Estimates for ideal, clean interfaces

1. P4/mmm FePt(101) on P63/mmc Ru(10-10): ML-estimated r²SCAN+rVV10 W_sep 4.15 J/m^2
2. orthorhombic KO(010) covered by cubic BP(100): ML-estimated r²SCAN+rVV10 W_sep 0.75 J/m^2